Estimated by a model fitted to DFT

With ML-HSE06, we obtain for a nearest-neighbor Cr_i–Li_i pair in c-Si a pairing energy (energy released on pairing) for Cr_i^{0} + Li_i^{+} ⇌ (Cr_i-Li_i)^{+} of 0.34 eV. With ML-predicted HSE06, we obtain for a nearest-neighbor Ge_Si–Cu_i pair in α-quartz SiO2 (P3221) a pairing energy (energy released on pairing) for neutral defects of 1.27 eV. Calculations on a nearest-neighbor W_Y–H_i pair in cubic Y2O3 with ML-estimated HSE06 yield a pairing energy (energy released on pairing) for W_Y^{+} + H_i^{-} ⇌ (W_Y-H_i)^{0} of 0.87 eV. Calculations on a nearest-neighbor I_C–C_i pair in diamond (C) with ML-predicted HSE06 yield a pairing energy (energy released on pairing) for E_F at midgap of 4.99 eV. With surrogate HSE06, we obtain for a nearest-neighbor Va_O–Va_Zr pair in monoclinic ZrO2 a pairing energy (energy released on pairing) for Va_O^{+} + Va_Zr^{4-} ⇌ (Va_O-Va_Zr)^{3-} of 1.76 eV. Calculations on a nearest-neighbor Au_C–Va_C pair in beta-SiC with estimated HSE06 yield a pairing energy (energy released on pairing) for neutral defects of 3.71 eV. Calculations on a nearest-neighbor S_O–Co_i pair in cubic Sc2O3 (Ia-3) with ML-estimated HSE06 yield a pairing energy (energy released on pairing) for S_O^{4+} + Co_i^{2+} ⇌ (S_O-Co_i)^{6+} of -1.63 eV. With ML-estimated HSE06, we obtain for Mg on Be's site next to interstitial C in wurtzite BeO (P63mc) a pairing energy (energy released on pairing) for Mg_Be^{0} + C_i^{0} ⇌ (Mg_Be-C_i)^{0} of 0.81 eV. Calculations on a nearest-neighbor B_Hf–Mg_Hf pair in o-HfO2 (Pca21) with estimated HSE06 yield a pairing energy (energy released on pairing) for neutral defects of 1.63 eV. With estimated HSE06, we obtain for interstitial Ge next to interstitial Li in diamond-cubic Ge (Fd-3m) a pairing energy (energy released on pairing) for Ge_i^{2+} + Li_i^{+} ⇌ (Ge_i-Li_i)^{3+} of -0.21 eV. With ML-HSE06, we obtain for Nb on W's site next to interstitial S in 2H-WS2 (P63/mmc) a pairing energy (energy released on pairing) for E_F at midgap of 0.3 eV. With ML-predicted HSE06, we obtain for Ag on Zr's site next to Y on Hf's site in HfZrO4 (Pc) (an ordered alloy) a pairing energy (energy released on pairing) for Ag_Zr^{0} + Y_Hf^{0} ⇌ (Ag_Zr-Y_Hf)^{0} of 0.82 eV. With estimated HSE06, we obtain for a nearest-neighbor Cu_La–Va_O pair in hexagonal La2O3 (P-3m1) a pairing energy (energy released on pairing) for E_F at the CBM of 0.44 eV. With ML-predicted HSE06, we obtain for a nearest-neighbor Li_Zn–Re_Zn pair in wurtzite ZnO (P63mc) a pairing energy (energy released on pairing) for neutral defects of 2.98 eV. With ML-estimated HSE06, we obtain for a nearest-neighbor Sc_Al–Va_Al pair in α-Al2O3 (R-3c) a pairing energy (energy released on pairing) for neutral defects of 0.57 eV. Calculations on a nearest-neighbor Sb_Al–Be_i pair in wurtzite AlN (P63mc) with surrogate HSE06 yield a pairing energy (energy released on pairing) for E_F at midgap of -0.73 eV. Calculations on a nearest-neighbor Li_B–S_As pair in c-BAs with surrogate HSE06 yield a pairing energy (energy released on pairing) for Li_B^{2-} + S_As^{+} ⇌ (Li_B-S_As)^{-} of 2.05 eV. Calculations on F on O's site next to Si on O's site in β-Ga2O3 (C2/m) with ML-predicted HSE06 yield a pairing energy (energy released on pairing) for F_O^{+} + Si_O^{0} ⇌ (F_O-Si_O)^{+} of 0.3 eV. Calculations on a nearest-neighbor B_In–N_O pair in cubic In2O3 with estimated HSE06 yield a pairing energy (energy released on pairing) for neutral defects of 0.59 eV. With ML-predicted HSE06, we obtain for In on Sr's site next to interstitial Cu in tetragonal SrTiO3 (I4/mcm) a pairing energy (energy released on pairing) for E_F at midgap of 0.24 eV. Calculations on a nearest-neighbor Nb_In–N_i pair in CuAu-type GaInAs2 (ordered alloy structure) with ML-estimated HSE06 yield a pairing energy (energy released on pairing) for E_F at the VBM of 0.53 eV. Calculations on a nearest-neighbor P_Ga–Zn_Ga pair in zinc-blende GaAs (F-43m) with surrogate HSE06 yield a pairing energy (energy released on pairing) for P_Ga^{0} + Zn_Ga^{-} ⇌ (P_Ga-Zn_Ga)^{-} of 0.12 eV. With estimated HSE06, we obtain for a nearest-neighbor Al_Ga–Na_i pair in wurtzite GaN (P63mc) a pairing energy (energy released on pairing) for Al_Ga^{0} + Na_i^{+} ⇌ (Al_Ga-Na_i)^{+} of 0 eV. With estimated HSE06, we obtain for a nearest-neighbor C_Cu–N_O pair in cuprite Cu2O a pairing energy (energy released on pairing) for C_Cu^{+} + N_O^{-} ⇌ (C_Cu-N_O)^{0} of 1.8 eV.